# Surrogate-model predictions for materials that may not exist (not calculations)

ML-HSE06 run on tetragonal KAgNdTaO5 (space group P4/nmm) finished: clamped-ion dielectric permittivity ε(∞) = 3.64
ML-r²SCAN run on melt-quenched amorphous 34.2Al2O3·44.3SiO2·21.5SrO (remark: a learned potential made the glass) finished: formation energy = -3.12 eV atom⁻¹
ML-HSE06 run on Y4CdS7 (space group Cm) finished: estimated bandgap energy = 1.80 eV
ML-r²SCAN+rVV10 run on tetragonal Tl2TeBr6 (space group P4/mnc), (111) surface finished: ionization potential (IP) = 6.60 eV
an ML model of the study of adsorption in HSE06 (starting from r²SCAN's structures) run on orthorhombic La2Pd2Li (space group Cmmm), (111) surface finished: Cl adsorption energy (HSE06) = -2.72 eV
ML-r²SCANh run on rhombohedral Sc3InS6 (space group R3) finished: clamped-ion dielectric permittivity ε(∞) = 7.05
ML-r²SCAN, without spin-orbit coupling, over all directions run on orthorhombic CdZnO2 (space group Imm2) finished: average electron effective mass = 0.131 m0
ML-r²SCAN run on a-ZrO2 with a CoSc metal gate (remark: a learned potential made the glass) finished: work per unit area to separate the interface without relaxation = 4.03 J/m²
ML-r²SCAN with HSE06 band edges run on orthorhombic Mg2BPN4 (space group Pmn21), nitrogen-on-boron antisite (N_B) (remark: further charges may be stable) finished: (+1/0) donor level above the valence band = 1.12 eV
an ML model of a dielectric-dependent hybrid+SOC run on PbTiO3/BaSnO3 heterostructure on a (001) NdScO3 substrate (remark: this method failed a lab check) finished: valence band offset (PbTiO3 relative to BaSnO3) = 1.70 eV
ML-r²SCAN+rVV10 run on C2/m As2Te3(100)/P21/c La2SiO5(010) interface (remark: this method failed a lab check) finished: work of separation W_sep = 0.34 J/m²
ML-r²SCAN run on orthorhombic ScWP2 (space group Imm2), (010) surface finished: E_surf = 1.57 J/m²
ML-r²SCAN+rVV10 run on bilayer RhNiTe4 (remark: this method failed a lab check) finished: ideal work of separation = 0.743 J/m²
ML-r²SCAN+U run on orthorhombic Ba4Lu4O11 (space group Cmmm), interchange of one Lu atom and one Ba atom, charge: 0 finished: defect formation energy E_form of a closely spaced antisite pair = 2.54 eV
ML-r²SCAN+rVV10 with HSE06 band edges run on F-43m SiC(110) with a P-3m1 BaMg2Sb2(10-11) overlayer finished: valence band offset (BaMg2Sb2 relative to SiC) = 1.13 eV
ML-r²SCAN with HSE06 band edges run on BiCuW2O8 (space group P-1), Sn on Bi's site, in the growth that favours it most (remark: further charges may be stable) finished: defect formation enthalpy with the Fermi energy at midgap = 1.13 eV